Output of a DFT surrogate for known or invented materials (not first-principles results)

[ML-r²SCAN] Co₅Ni₃ (Im3̄m, #229): plasma frequency = 7.0 eV
[ML-r²SCAN] Rh₈SnSb₂ (C2/m, #12): plasma frequency = 2.8 eV
[ML-r²SCAN] Sc₆As₂SbCu₃ (P2₁, #4): plasma frequency = 1.9 eV
[ML-r²SCAN] Y₅Pd₂Te₂ (Cmce, #64): plasma frequency = 1.8 eV
[ML-r²SCAN] Ti2Mo11RhW5N (P1): plasma frequency = 3.8 eV
[ML-r²SCAN] Cu₆Au₃Si (C2/m, #12): plasma frequency = 6.2 eV
[ML-r²SCAN] Ca₁₂Yb₈Cu₃Pt₁₅Rh₂ (I4̄, #82): plasma frequency = 1.9 eV
[ML-r2SCAN+rVV10] La₆Y₈Sb₃Te₂Se₇ (P3̄m1, #164): plasma frequency = 3.4 eV